These calculated values have been blurred a little, so none is exact

We ran approximate HSE06 on a complex of one As atom in place of a host N atom and Zn at a site normally held by Ga at nearest-neighbour separation in wurtzite GaN (remark: As_N–Zn_Ga can rearrange into a lower defect) and found that its binding energy (positive if they attract) (Fermi level at the conduction band's bottom) is 0.37 eV.
When a nearest-neighbor pair of Sn substituting for Zn and In on the Zn site in wurtzite ZnO is calculated with approximate HSE06, the charge-conserving binding energy for In_Zn(+1) + Sn_Zn(+1) → In_Zn–Sn_Zn(+2) is -0.76 eV.
We ran approximate r2SCAN on Zr migration by the interstitial mechanism in YOF [R-3m] (rhombohedral, charge +4) (remark: In r2SCAN the search met a form with two or more host atoms on other elements' sites, 3.4 eV under the path's top; The lowest form's or the saddle's largest moves, in the smaller cell and then in HSE06, add up to over 0.8 Å, so HSE06's value is less sure) and found that its migration barrier (within the (0 0 1) plane) is 3.4 eV.
We ran approximate HSE06 on Mg on Zn's site next to interstitial F in crystalline InGaZnO4, with Ga and Zn ordered in rows (remark: Mg_Zn–F_i(+1) can rearrange into a lower defect; Mg_Zn–F_i can rearrange into a lower defect; the host may rearrange around Mg_Zn–F_i(+1)) and found that its (+1/0) level measured from the valence band maximum is 0.19 eV.
When a vacant C site in cubic diamond (C) is calculated with approximate HSE06, the ε(-1/-2) − E_V is 4.19 eV.
We ran approximate r2SCAN on migration of interstitial H in ZnSe [F-43m] (zinc-blende, charge -1) and found that its hopping barrier for long-range diffusion (in all three dimensions) is 1.21 eV.
We ran approximate HSE06 on a complex of an Au_Si substitution and a C atom occupying a Si site in diamond cubic Si [Fd-3m] and found that its Fermi-level-dependent binding energy at the valence band's top is 0.25 eV.
We ran approximate r2SCAN on Ga migration by the interstitial mechanism in AlN [P63mc] (wurtzite, charge +1) and found that its rate-limiting migration barrier (within the (0 0 1) plane) is 0.05 eV.
When a Cl_C substitution next to a H atom at an interstitial site in 4H-SiC is calculated with approximate HSE06, the transition level above valence band (+2/+1) is 2.38 eV.
We ran approximate HSE06 on the N_O substitutional defect paired with one N atom in place of a host O atom at nearest-neighbour distance in hexagonal La2O3 (remark: the host may rearrange around N_O–N_O(+8); N_O–N_O(+8) may not be converged; N_O(+4) may not be converged; a level of N_O–N_O may be missing) and found that its binding energy of the pair in charge state +8 is -0.86 eV.
We ran approximate HSE06 on a complex of interstitial H and a N interstitial in monoclinic HfO2 (remark: H_i–N_i(-2) can rearrange into a lower defect; the host may rearrange around H_i–N_i(-2); H_i–N_i can rearrange into a lower defect; N_i(-3) can rearrange into a lower defect; the host may rearrange around N_i(-3); N_i can rearrange into a lower defect) and found that its binding energy of the -2 complex is 1.69 eV.
We ran approximate HSE06 on the nearest-neighbour pair of the Ge-on-Si substitution and substitutional Si on the N site in beta-Si3N4 [P63/m] (remark: some electrons of Ge_Si–Si_N(-3) may be the host's own; Ge_Si–Si_N can rearrange into a lower defect) and found that its binding energy of the -3 complex is 0.76 eV.
When the nearest-neighbour configuration of one P atom in place of a host Si atom and the C-on-N substitution in Si2N2O [Cmc21] is calculated with approximate HSE06, the energy released by the reaction C_N(-1) + P_Si(-1) → C_N–P_Si(-2) is -0.55 eV.
When the V_As-H_i pair in zinc-blende AlAs is calculated with approximate HSE06, the fixed-charge binding energy for v_As(+1) + H_i(+1) → v_As–H_i(+2) is 1.18 eV.
When K_int in charge state +1 in wurtzite BeO is calculated with approximate r2SCAN, the diffusion barrier (within the (0 0 1) plane) is 0.89 eV.
We ran approximate r2SCAN on Y(Zr) diffusing via V(Zr) carrying total charge -5 in ZrO2 (monoclinic) (remark: The guest and the vacancy have formal charges of one sign, so they may repel, and be kept together only by the definition) and found that its migration barrier (along [0 0 1]) is 2.51 eV.